Estimates, from a fitted model

Each compound, then its ML-estimated fundamental band gap [eV]
GaSb0.05As0.95 | 1.24
KCo3Sn2O6 | 1.76
La4GaSbS9 | 2.27
orthorhombic BaGdAgSe3 (Cmcm) | 2.12
SrCrCuS3 | 1.25
Mg3SnBr6N6Cl8 | 2.81
AgBr0.95I0.05 | 2.52
InCuPt0.14Se1.86 | 1.04
Al0.5Fe1.5O3 | 2.25
Cd4TeAs6S18 | 2.30
SiNi2I4O14 | 3.63
LiNbN2 | 1.77
Na3.52Li0.48WO5 | 3.92
Bi2BSbO7 | 2.90
ZnS0.9O0.1 | 3.21
Sr2ZnSb0.9N0.1P | 0.98
CaZrSe2.83O0.17 | 1.44
PSI | 2.31
BaCuSCl | 3.12
CsTl0.9Cl0.72F2.28 | 3.12
Ca2V2TePdO11 | 2.12
LiH6SeC3O6 | 3.96
Ba2CrInTe5 | 0.81
Ta2SiTe4 | 0.23
Te0.95Tb0.05O2 | 3.56
tetragonal S2BAu (I-42d) | 2.92
BaH2CO4 | 6.58
ZnMo2MnO6 | 1.52
Cs2KYBr6 | 5.38
tetragonal NiMnWO6 (P42nm) | 1.67
Ge0.35Sn0.65O2 | 3.91
Ca2SmH7Pd | 1.53